crystalline Ta3Mo/HfO2 interface, with 2 interfacial O atoms per nm²
functional: ML-r²SCAN
remark: a learned potential made the glass; this method failed a lab check
effective work function: 3.8 eV

In3Zr/ZrO2 interface
functional: ML-r²SCAN
remark: a learned potential made the glass; this method failed a lab check
effective work function: 3.9 eV

Ti3La on amorphous ZrO2 with 2 O/nm² between them
functional: ML-r²SCAN
remark: a learned potential made the glass; this method failed a lab check
effective work function: 3.5 eV

CrTi on amorphous SiO2
functional: ML-r²SCAN
remark: a learned potential made the glass; this method failed a lab check
effective work function: 3.7 eV

BeTa/Al2O3 interface
functional: ML-r²SCAN
remark: a learned potential made the glass; this method failed a lab check
effective work function: 3.8 eV

crystalline Mo3AuN4/HfO2 interface
functional: ML-r²SCAN
remark: a learned potential made the glass; this method failed a lab check
effective work function: 4.3 eV

crystalline Nb3WC4/HfO2 interface, with 2 interfacial O atoms per nm²
functional: ML-r²SCAN
remark: a learned potential made the glass; this method failed a lab check
effective work function: 5.0 eV

crystalline HfVN2/HfSiO4 interface
functional: ML-r²SCAN
remark: a learned potential made the glass; this method failed a lab check
effective work function: 3.8 eV

Hf3Sr/ZrO2 interface, with 7 interfacial O atoms per nm²
functional: ML-r²SCAN
remark: a learned potential made the glass; this method failed a lab check
effective work function: 3.5 eV

TlRu/Al2O3 interface
functional: ML-r²SCAN
remark: a learned potential made the glass; this method failed a lab check
effective work function: 3.9 eV

Nb3Zr/HfSiO4 interface
functional: ML-r²SCAN
remark: a learned potential made the glass; this method failed a lab check
effective work function: 4.0 eV

CoZr/HfO2 interface, with 7 interfacial O atoms per nm²
functional: ML-r²SCAN
remark: a learned potential made the glass; this method failed a lab check
effective work function: 3.7 eV

CuOs on amorphous HfO2
functional: ML-r²SCAN
remark: a learned potential made the glass; this method failed a lab check
effective work function: 4.1 eV

Mo3La/ZrO2 interface, with 7 interfacial O atoms per nm²
functional: ML-r²SCAN
remark: a learned potential made the glass; this method failed a lab check
effective work function: 3.6 eV

crystalline Ni3Mn on amorphous HfO2
functional: ML-r²SCAN
remark: a learned potential made the glass; this method failed a lab check
effective work function: 4.5 eV

Ga3Zr/HfSiO4 interface, with 7 interfacial O atoms per nm²
functional: ML-r²SCAN
remark: a learned potential made the glass; this method failed a lab check
effective work function: 4.5 eV